A fitted model's guesses for materials that may not exist.

ML-hybrid DFT (HSE06) run on V2Ag3BiAsO10 in P2/m finished: estimated minimum direct band gap with spin-orbit coupling = 2.1 eV
ML-r²SCAN+rVV10 run on triclinic K₂CdPbCl₆ in No. 1 finished: estimated minimum direct band gap with spin-orbit coupling = 3.6 eV
ML-r²SCAN+rVV10 run on monoclinic CaYb(CN₂)Br₂ in No. 14 finished: estimated minimum direct band gap with spin-orbit coupling = 0.7 eV
ML-r²SCAN+rVV10 run on orthorhombic KGaSr₂Cl₆ in No. 46 finished: estimated minimum direct band gap with spin-orbit coupling = 4.4 eV
ML-hybrid DFT (HSE06) run on orthorhombic TlBr₂H in No. 52 finished: estimated minimum direct band gap with spin-orbit coupling = 3.4 eV
ML-hybrid DFT (HSE06) run on rhombohedral AlTaNi₂Sn₂ in No. 160 finished: estimated minimum direct band gap with spin-orbit coupling = 1.0 eV
ML-GW (G0W0@r²SCAN) run on tetragonal Cu₂AlInSe₄ in No. 82 finished: estimated minimum direct band gap with spin-orbit coupling = 1.0 eV
ML-hybrid DFT (HSE06) run on cubic InBH₄ in No. 216 finished: estimated minimum direct band gap with spin-orbit coupling = 3.7 eV
ML-hybrid DFT (HSE06) run on rhombohedral CaSn(H₂AsS₂)₆ in No. 148 finished: estimated minimum direct band gap with spin-orbit coupling = 2.6 eV
ML-hybrid DFT (HSE06) run on triclinic P₆H₁₀Ag₂I₂N₂S₂ in No. 2 finished: estimated minimum direct band gap with spin-orbit coupling = 3.2 eV
ML-hybrid DFT (HSE06) run on rhombohedral KLi₂BiCl₆ in No. 146 finished: estimated minimum direct band gap with spin-orbit coupling = 4.0 eV
ML-hybrid DFT (HSE06) run on tetragonal KNaUSiO₆ in No. 84 finished: estimated minimum direct band gap with spin-orbit coupling = 4.0 eV
ML-hybrid DFT (HSE06) run on monoclinic C₁₁H₈Br₃HgB₃O in No. 12 finished: estimated minimum direct band gap with spin-orbit coupling = 3.1 eV
ML-DFT (r2SCAN) run on cubic ZnBeCr₄S₈ in No. 216 finished: estimated minimum direct band gap with spin-orbit coupling = 1.6 eV
ML-hybrid DFT (HSE06) run on K2SnI2Br4 in I4/mmm finished: estimated minimum direct band gap with spin-orbit coupling = 1.5 eV
ML-hybrid DFT (HSE06) run on trigonal K₂NaAlSb₂ in No. 150 finished: estimated minimum direct band gap with spin-orbit coupling = 1.6 eV
ML-hybrid DFT (HSE06) run on trigonal TlYCr₂O₈ in No. 164 finished: estimated minimum direct band gap with spin-orbit coupling = 3.8 eV
ML-r²SCAN+rVV10 run on orthorhombic Zn₄Te₃Se in No. 25 finished: estimated minimum direct band gap with spin-orbit coupling = 1.3 eV
ML-r²SCAN+rVV10 run on monoclinic KSr₅TbGe₃S₆ in No. 7 (remark: 4f levels left out) finished: estimated minimum direct band gap with spin-orbit coupling = 0.8 eV
ML-r²SCAN+rVV10 run on monoclinic Na₂Y₂CdTe₂S₃ in No. 15 finished: estimated minimum direct band gap with spin-orbit coupling = 1.9 eV
ML-hybrid DFT (HSE06) run on trigonal Ba₂BeZnO₂Te₂ in No. 156 finished: estimated minimum direct band gap with spin-orbit coupling = 2.6 eV
ML-hybrid DFT (HSE06) run on orthorhombic Ba₃MgSn₂ in No. 72 finished: estimated minimum direct band gap with spin-orbit coupling = 0.3 eV
ML-hybrid DFT (HSE06) run on orthorhombic Dy₄TaGaBi₂S₈O₅ in No. 74 (remark: 4f levels left out) finished: estimated minimum direct band gap with spin-orbit coupling = 1.6 eV
ML-GW (G0W0@r²SCAN) run on tetragonal AgBSe₂ in No. 122 finished: estimated minimum direct band gap with spin-orbit coupling = 2.7 eV
ML-hybrid DFT (HSE06) run on monoclinic Na₂HfSnSe₄ in No. 10 finished: estimated minimum direct band gap with spin-orbit coupling = 0.6 eV
ML-hybrid DFT (HSE06) run on monoclinic PdC₆N₂H₁₈Cl₂ in No. 12 finished: estimated minimum direct band gap with spin-orbit coupling = 4.1 eV
ML-DFT (r2SCAN) run on triclinic Sc₃AsO₇ in No. 2 finished: estimated minimum direct band gap with spin-orbit coupling = 4.2 eV
ML-DFT (r2SCAN) run on tetragonal Sc₂TiPd₄Sb₄ in No. 122 finished: estimated minimum direct band gap with spin-orbit coupling = 0.6 eV
ML-DFT (r2SCAN) run on monoclinic Al₂ZnSi₂O₈ in No. 12 finished: estimated minimum direct band gap with spin-orbit coupling = 4.8 eV
ML-hybrid DFT (HSE06) run on laurionite-type Ba(OH)Cl finished: estimated minimum direct band gap with spin-orbit coupling = 6.4 eV
ML-hybrid DFT (HSE06) run on sillenite Bi₁₂TiO₂₀ finished: estimated minimum direct band gap with spin-orbit coupling = 3.4 eV
ML-DFT (r2SCAN) run on orthorhombic Na(SiH₄)₂ in No. 70 finished: estimated minimum direct band gap with spin-orbit coupling = 4.2 eV